Output of a DFT surrogate for materials that may not exist (not first-principles results).

- KCdF3 (potassium cadmium fluoride) (space group Pm-3m): ML-r2SCAN meta-GGA volume per atom 17.2 A^3/atom
- MgTiAu4Ga2 (space group P4/mmm): ML-r2SCAN meta-GGA volume per atom 17.1 A^3/atom
- ScAg3 (space group R-3m): ML-r2SCAN meta-GGA volume per atom 18.5 A^3/atom
- KZr17Ta3Pb14O10 (space group P-3m1): ML-r2SCAN meta-GGA volume per atom 21.2 A^3/atom